In2Be2Ir in P4/mmm | ML-r2SCAN | shear modulus 48.0 GPa
Li10Cd3Hg2Ge5S20 in Pmn21, #31 | ML-r2SCAN | energy of formation -0.93 eV/atom
CuGa3As2Se2 in P-4m2, Cu on Ga's site | ML-r2SCAN with HSE06 band edges (remark: further charges may be stable) | transition level above valence band (0/-1) 0.04 eV
non-crystalline Fe0.63W0.04B0.33 | ML-r2SCAN (remark: a learned potential made the glass) | formation energy -0.01 eV/atom
Zr3Nb on amorphous ZrO2 with 2 O/nm² between them | ML-r2SCAN (remark: a learned potential made the glass; this method failed a lab check) | effective work function 3.65 eV
SiAg8Te2Se4 in Pmn21, #31 | ML-r2SCAN | mean electron mass 0.148 m_e
Mg2Nb2Al2TeO14 in P1, #1 | ML-r2SCAN+U | mean electron mass 3.2 m_e
Co6Sb5 in C2/m | ML-r2SCAN | predicted band gap 0.00 eV